None of the values below was calculated or measured; each is a machine-learned estimate of what the named method would yield. Some random noise has been added.

Surrogate r2SCAN segregation energy (energy change on moving the dopant from inside the semiconductor to its most stable interface site) for an interface between Pd2Si and SiGe(110) containing the Mg_Si substitutional defect (remark: an idealized interface): -2.4 eV.
In surrogate r2SCAN, the minimum segregation energy (interface minus semiconductor interior, at the most favourable site) associated with Se occupying one Si site placed at the Rh2Si (Co2Si type)-on-Si(111) interface (remark: an idealized interface) is about -2.20 eV.
For the binding energy (energy released when two neutral defects form a neutral pair) for the nearest-neighbour configuration of the O interstitial and Li at a site normally held by Si in SiGe (F-43m), the surrogate HSE06 value is 1.3 eV.
Note that the surrogate r2SCAN best-site segregation energy (interface minus semiconductor interior) for W at an interstitial site at the Ca/Si(110) interface (remark: an idealized interface) is about -2.2 eV.
With exchange and correlation described by surrogate HSE06, the neutral-pair binding energy (positive when the pair is more stable than its separate neutral parts) for monolayer WS2 containing an adsorbed Fe atom and an added Fe atom on top of the layer as nearest neighbours is about 1.4 eV.
What does surrogate HSE06 give for the binding energy (cost of moving the two defects far apart, all species neutral) of Ta occupying one Ce site next to interstitial Hf in CeO2 (Fm-3m)? about 1.19 eV.
The table lists the surrogate r2SCAN segregation energy (final minus initial energy as the dopant leaves the semiconductor interior for the best interface site) for the Ti_i defect at the interface of Ti3Pt5 on Si(111) (remark: an idealized interface) as -1.7 eV.
[surrogate HSE06] The stepwise interstitial binding energy for the complex formed when interstitial B joins a dopant-vacancy complex of composition Be4V in silicon (remark: all defects neutral) is 3.8 eV.
Density functional theory with surrogate HSE06 puts the binding energy (energy released when two neutral defects form a neutral pair) for the Se-on-Si substitution with a single As atom replacing Si as its nearest neighbour in SiGe (F-43m) at 0.59 eV.
With surrogate HSE06, the defect-pair binding energy for TiO2 (P42/mnm) containing C on the O sublattice and substitutional Te on the O site as nearest neighbours (remark: all defects neutral) is 0.8 eV.
This section concerns the 1NN complex of B at a site normally held by Al with substitutional Si on the N site in wurtzite AlN (remark: all defects neutral), whose defect-defect binding energy in surrogate HSE06 is 1.6 eV.
The surrogate HSE06 result for the binding energy of the Co_Ge substitutional defect next to Sn at a site normally held by Si in SiGe, ordered as zinc blende (the real alloy is random) (remark: all defects neutral) is 0.3 eV.
[surrogate HSE06] The complex binding energy (sum of the two neutral formation energies minus that of the neutral pair) for the first-neighbour pair formed by La occupying one Ge site and a single Cu atom replacing Si in SiGe (F-43m) is about 2.17 eV.
What does surrogate r2SCAN give for the interface segregation energy (referenced to the dopant inside the semiconductor, negative if the best interface site attracts it) of the TiPdGe/Si(001) heterointerface hosting the H_i defect (remark: an idealized interface)? -1.03 eV.
For the Cu(111)-on-N-ended TaN(0001) (tungsten carbide structure) interface carrying 3.8 N atoms per square nanometre (remark: not checked against measurements), surrogate r2SCAN gives the work of separation as 1.6 J/m2.
Surrogate HSE06 predicts the interstitial trapping energy for one Ti atom in an interstitial position added to the As4V complex in silicon (remark: all defects neutral) to be 1.2 eV.
The value we adopt for the surrogate HSE06 binding energy of a pair of adjacent defects in WSe2 (P63/mmc) comprising La substituting for W and C on the Se sublattice (remark: all defects neutral) is 1.0 eV.
The value we adopt for the surrogate r2SCAN interfacial segregation energy (energy at the preferred interface site, taking the semiconductor interior as zero) of substitutional Ge on the Si site at the plane of contact between Ir and Si(001) (remark: an idealized interface) is about -0.4 eV.
